Values estimated by a neural network for possibly hypothetical materials (not first-principles results).

ML-r²SCAN+rVV10 predicts that BiAs3S6 in P21/c has a mean lattice thermal conductivity with one isotope of each element at 300 K by the Boltzmann equation in r2SCAN of 0.92 W/(m K).

ML-r²SCAN+U predicts that AlMnCoO4 in P4122 (T = 300 K) has an isotopically pure lattice thermal conductivity of 16.1 W/(m K).

ML-DFT-r2SCAN predicts that RuCaO3 in P21/m (T = 300 K) has an isotopically pure lattice thermal conductivity of 12.9 W/(m K).

ML-DFT-r2SCAN gives Lu2Pt2O7 in Fd-3m (T = 300 K) an isotopically pure lattice thermal conductivity of 14.9 W/(m K).

ML-DFT-r2SCAN gives K2Ba3Cr3Se15 in I4122 (at 300 K) an isotopically pure lattice thermal conductivity of 0.53 W/(m K).

ML-r²SCAN+U predicts that HgNiCoF6 in C2/c (at 300 K) has an isotopically pure lattice thermal conductivity of 2.49 W/(m K).

ML-r²SCAN+rVV10 gives CdK2Rb4P2Te in R-3m (temperature: 300) a mean lattice thermal conductivity with one isotope of each element at 300 K by the Boltzmann equation in r2SCAN of 0.65 W/(m K).

ML-r²SCAN+rVV10 predicts that SrTl2Sb4Si4O20 in P-31m (temperature: 300) has a mean lattice thermal conductivity with one isotope of each element at 300 K by the Boltzmann equation in r2SCAN of 7.2 W/(m K).